Surrogate-model predictions

We ran ML-estimated HSE06 on a complex of a single Ga atom replacing Sc and a single Na interstitial at nearest-neighbour separation in bixbyite Sc2O3 (remark: shallow levels aren't counted) and found that its transition level above valence band (+2/+1) is 0.2 eV.
We ran estimated HSE06 on the 1NN complex of one Ga atom in place of a host Al atom with N substituting for O in θ-Al2O3 (remark: shallow levels aren't counted) and found that its ε(+1/0) − E_V is 1.28 eV.
We ran surrogate HSE06 on Al on Ga's site next to B on Ga's site in monoclinic Ga2O3 (remark: shallow levels aren't counted) and found that its E(+1/0) − E_VBM is 0.62 eV.
When Re replacing a Si atom beside C at a Si site in α-quartz SiO2 is calculated with surrogate HSE06 (remark: shallow levels aren't counted), the ε(+2/+1) referenced to the valence band edge is 1.74 eV.